Neural-network predictions:

- ZnNa2O2 (Ibam, no. 72): ML-r2SCAN infrared intensity sum 1690 km/mol
- Li3Sc2As3Se10 (Pm): ML-r2SCAN+rVV10 predicted band gap with SOC 0.82 eV
- BaNbF5 (P212121): ML-r2SCAN+U hole DOS mass mdh 16.0 m0
- Ga2SiO5 (Pnnm), interstitial Si: ML-r2SCAN with HSE06 band edges (remark: further charges may be stable) (0/+) thermodynamic transition level below the conduction band edge 0.98 eV
- La4N2Te2S (C2/m, no. 12): ML-r2SCAN polaron-renormalised hole mass 0.84 m0
- monoclinic Mg2B2O5: ML-r2SCAN ratio of bulk modulus to shear modulus 1.86
- Tc4NbP (F-43m, no. 216): ML-r2SCAN −ε1/ε2 at 633 nm 0.06
- AgYBaTeSe2 (R-3, no. 148): ML-HSE06 predicted minimum direct band gap 2.14 eV
- SnCaF4 (P2221, no. 17): ML-r2SCAN m*_DOS (electrons) 1.57 m0
- GaLiRb2H6 (P-3m1, no. 164): ML-r2SCAN mh (∥ ab) 1.58 m0
- ZrTiBr6 (Pmmn): ML-r2SCAN+rVV10 Debye temperature (ΘD) 154 K
- SnCu3Ba4O9 (P-1, no. 2): ML-r2SCAN vibrational free energy at 200 K 32.2 meV/atom